Al4SnO7 (Pmn21, orthorhombic), Pt_i center | an ML model of the study of a defect (r2SCAN, against HSE06's band edges) (remark: further charges may be stable) | defect formation enthalpy at mid-gap EF under the growth conditions most favourable to the defect: 3.31 eV
germanium disulfide (GeS2) (Fdd2, orthorhombic), Sc_S center, growth conditions giving the lowest defect formation energy | ML-r2SCAN+rVV10 with HSE06 band edges (remark: further charges may be stable) | midgap formation energy: 2.89 eV